Estimated by a model fitted to DFT

At the ML-predicted r2SCAN level, Co(i) in charge state 0 in SiC (4H) shows a migration barrier of 1.57 eV.